We used a machine-learned model to estimate what the named method would give for every value below; these are not calculations or measurements. Some random noise has been added.

What does estimated r2SCAN give for the interfacial dopant segregation energy of an interstitial Ru atom at the Si(111) face beneath a layer of YRh (relaxed from COD 2310893) (remark: an idealized interface)? -2.59 eV.
Using estimated HSE06, we find that the pairwise binding energy for F at a site normally held by C paired with interstitial Ni at nearest-neighbour distance in C (remark: all defects neutral) is about 7.0 eV.
The estimated r2SCAN result for the solute segregation energy (energy with the dopant at its preferred interface site less that with it in the semiconductor) of Au at an interstitial site at the interface of Si(001) with an overlayer of La3In (relaxed from COD 1538828) (remark: an idealized interface) is about -3.7 eV.
The value we adopt for the estimated r2SCAN work of adhesion (energy per area to part the interface into relaxed surfaces, leaving the impurity where the energy is lower) of Mo(110) bonded to N-ended ε-Fe2N-type Ta2N(11-21) with an amount of N equivalent to 1/2 ML in between (remark: not checked against measurements) is 3.1 J/m2.
Question: For F at an interstitial site at the boundary between Si(111) and a film of Ta3Sn (remark: an idealized interface), what is the dopant segregation energy (best interface site relative to the semiconductor interior, negative if the interface is preferred) in estimated r2SCAN? Answer: -1.13 eV.
Here the pair binding energy (energy of the isolated neutral defects minus that of the neutral pair) for one Pt atom in place of a host Ge atom and Bi on a host lattice site in adjacent positions in the germanium lattice is given by estimated HSE06 as about 0.80 eV.
Turning to the interface between Sn(100) and ZrN(110) (rock salt structure) containing S at a coverage of 1.20 ML (remark: this method has passed no lab check, and failed one on pairs that react), the estimated r2SCAN+rVV10 relaxed interfacial work of separation amounts to about 0.6 J/m2.
If estimated HSE06 is used for one vanadium atom in place of a host Al atom with one S atom in an interstitial position as its nearest neighbour in Al2O3 (R-3c) (remark: all defects neutral), the resulting binding energy is 5.07 eV.
Next is one Au atom in an interstitial position at the interface of Si(110) with an overlayer of Y (hcp) (remark: an idealized interface), where estimated r2SCAN puts the dopant segregation energy (best interface site relative to the semiconductor interior, negative if the interface is preferred) at about -3.62 eV.
In estimated HSE06, the binding energy (energy released when two neutral defects form a neutral pair) associated with Be on the Ge sublattice directly beside one Ca atom in place of a host Ge atom in SiGe, ordered as zinc blende (the real alloy is random) is 1.1 eV.
Estimated HSE06 puts the pair stabilization energy (energy saved by combining two neutral defects into a neutral complex) for SiGe (F-43m) containing Be on the Si sublattice and S occupying one Si site as nearest neighbours at 1.9 eV.
Estimated r2SCAN+rVV10 film-substrate work of separation (including relaxation, with the impurity remaining on the surface where it is more stable) for a layer of Ag(111) on a substrate of Sr-ended SrHfO3(010) (orthorhombic perovskite structure) with Cl at 0.61 monolayer coverage sandwiched between them (remark: this method failed a lab check: a work of adhesion's change between two substrates): 0.8 J/m2.
Here the binding energy (drop in energy from two distant neutral defects to one neutral pair) for substitutional Nb on the Si site next to a single Te atom replacing O in orthorhombic Si2N2O is given by estimated HSE06 as -0.6 eV.
According to estimated HSE06, the pair binding strength (energy by which the neutral pair lies below its separate neutral constituents) for the first-neighbour pair formed by Ti at an interstitial site and Y on the Si sublattice in Si (Fd-3m) equals 2.2 eV.
